# Surrogate-model predictions for known or invented materials

With ML-r2SCAN, we obtain for the (20-1) surface of CaInNbO5 (space group C2/c) (from the bulk band edges) a valence band maximum below the vacuum level of 6.88 eV.
Calculations on the (111) surface of manganese iron carbide (Mn₅Fe₅C₄) (space group P1) with ML-RPBE yield a ΔE_O (RPBE) of -0.61 eV.
Calculations on Lu₂IrIn intermetallic (space group Fm-3m) with ML-r2SCAN+rVV10 yield a shear modulus G of 35.1 GPa.
Calculations on lithium magnesium cobalt oxide (LiMg₆CoO₈) (space group P4/mmm) with ML-r2SCAN+U yield a shear modulus G of 134 GPa.
Calculations on a dilute Ti impurity in Al (aluminium) with ML-r2SCAN yield a solution energy relative to the elemental solute of -1.15 eV.
With ML-r2SCAN+rVV10, we obtain for SiC₁.₄₆₇N₀.₈₆₇ glass (2.358 g/cc) (remark: a learned potential made the glass) a ΔEf of -0.07 eV/atom.
Calculations on Sc₂O₂(SO₄) (space group P4/mnc) with ML-r2SCAN yield a formation energy per atom of -2.76 eV/atom.
Calculations on calcium zirconium oxide (CaZr₂O₄) (space group P2/c) with ML-r2SCAN+U and HSE06 yield a clamped-ion dielectric permittivity ε(∞) of 6.54.
Calculations on lutetium nickel oxide (Lu₂NiO₅) (space group Imm2) with ML-r2SCAN yield a hole effective mass of 2.15 m_e.
With ML-r2SCAN+rVV10, we obtain for Zn₂PS₆ (space group P2₁) a CBM effective mass of 2.20 m_e.
Calculations on the monolayer Sb₂Te₃/NbSe₂ interface with ML-r2SCAN+rVV10 with HSE06 band edges (remark: this method failed a lab check) yield a Schottky barrier Φn of 0.55 eV.
With ML-r2SCAN+rVV10, we obtain for ZrLaON glass (26.7 at.% Zr, 8.9 at.% La, 59.9 at.% O and 4.5 at.% N) (remark: a learned potential made the glass) an elastic modulus (E) of 119 GPa.
Calculations on the (010) surface of Ag2PSe3 (space group P-1) with ML-r2SCAN yield a valence band maximum below the vacuum level of 5.54 eV.
Calculations on Sb-Se-Ge-Si glass (35 at.% Se, 18 at.% Ge and 7 at.% Si, balance Sb) with ML-r2SCAN with HSE06's shift (remark: a learned potential made the glass; this method failed a lab check) yield a predicted Tauc gap of 0.53 eV.
With ML-r2SCAN+rVV10, we obtain for Rh3TlSnS2 (space group I-42d) a predicted bandgap energy of 0.00 eV.
With an ML model of a dielectric-dependent hybrid+SOC, we obtain for the LaGa₀.₂₅In₀.₇₅O₃/KNbO₃ heterojunction, strained to PrScO₃ (001) (remark: this method failed a lab check) a valence band lineup (LaGa₀.₂₅In₀.₇₅O₃ measured from KNbO₃) of -0.02 eV.
Calculations on Sr₂ZrGeO₆ (space group Pnma) with ML-r2SCAN yield a clamped-ion dielectric permittivity ε(∞) of 4.12.
Calculations on hafnium magnesium titanium oxide glass (Hf₀.₅₄Mg₀.₃₈Ti₀.₀₈O₁.₆₂) with ML-r2SCAN (remark: a learned potential made the glass) yield a static relative permittivity of 17.1.
With an ML model of a dielectric-dependent hybrid+SOC, we obtain for the Ba₀.₅Sr₀.₅HfO₃/KNbO₃ heterojunction, strained to NdGaO₃ (001) (remark: this method failed a lab check) a conduction band lineup (KNbO₃ measured from Ba₀.₅Sr₀.₅HfO₃) of -2.74 eV.
With ML-HSE06+SOC, we obtain for the In₀.₃₁₂₅Ga₀.₆₈₇₅As₀.₇₅Sb₀.₂₅/InP heterojunction, strained to In₀.₈₇₅Al₀.₁₂₅As (001) (remark: this method failed a lab check) a valence band lineup (In₀.₃₁₂₅Ga₀.₆₈₇₅As₀.₇₅Sb₀.₂₅ measured from InP) of 0.62 eV.
Calculations on ScPtIn₄ intermetallic (space group Cmcm) with ML-r2SCAN yield a formation energy per atom of -0.50 eV/atom.
Calculations on ruthenium iridium boride (Ru₇IrB₁₆) (space group Imma) with ML-r2SCAN yield a plasma energy of 3.59 eV.
With ML-r2SCAN, we obtain for the (112) surface of calcium nickel arsenide (CaNiAs₂) (space group I4/mmm) a workfunction of 4.01 eV.
Calculations on cubic RbI(100) with a hexagonal HfB₂(10-11) overlayer, fit 3 with ML-r2SCAN+rVV10 (remark: this method failed a lab check) yield a work of separation of 0.49 J/m².
Calculations on amorphous As36Si16Se48 with ML-r2SCAN+D3 (remark: a learned potential made the glass) yield a formation energy E_f of -0.15 eV/atom.
With an ML model of a dielectric-dependent hybrid+SOC, we obtain for the β-Al₀.₅In₀.₅GaO₃/β-Al₀.₅Ga₁.₅O₃ heterojunction, strained to β-Ga₂O₃ (−201) (remark: this method failed a lab check) a conduction band lineup (β-Al₀.₅Ga₁.₅O₃ measured from β-Al₀.₅In₀.₅GaO₃) of 0.24 eV.
With ML-r2SCAN with HSE06 band edges, we obtain for GdB₆/diamond(110) (remark: this method failed a lab check; 4f levels left out) a Schottky barrier Φn of 4.33 eV.
With ML-r2SCAN, we obtain for the Ti₃PO₂ (10-12) surface (space group P-3m1) a specific surface energy of 0.88 J/m².
With ML-r2SCAN on a learned potential's paths, we obtain for Nb vacancy diffusion in niobium germanide (NbGe₅) (space group P2) (path: the easiest) an Em of 2.56 eV.
Calculations on MgRh₄In intermetallic (space group F-43m) with ML-PBEsol+SOC yield a room-temperature resistivity of 33.3 μΩ·cm.
Calculations on HfAlON glass (36.1 at.% Hf, 1.1 at.% Al, 40.8 at.% O and 22 at.% N) with ML-r2SCAN+rVV10 (remark: a learned potential made the glass) yield an elastic modulus (E) of 165 GPa.
With ML-r2SCAN, we obtain for Pd with P in solid solution (900 K) a grain boundary segregation free energy of -1.24 eV.